{"compound": "As6 N7 Yb4", "space_group": "Im-3m, cubic", "method": "ML-r2SCAN meta-GGA", "ε2 at 1.25 eV excluding the intraband (Drude) term": 6.7}
{"compound": "Mg1 Pt2 Rh1", "space_group": "Fm-3m, cubic", "method": "ML-r2SCAN meta-GGA", "ε2 at 1.25 eV excluding the intraband (Drude) term": 35.8}